1. N8W5 in I41, tetragonal: ML-r2SCAN+D4 bulk modulus B 242 GPa